# Values estimated by a neural network for possibly hypothetical materials (not calculations)

ML-r²SCAN+rVV10 run on Zn4Te3Se (Pmm2) finished: estimated minimum direct band gap with spin-orbit coupling = 1.3 eV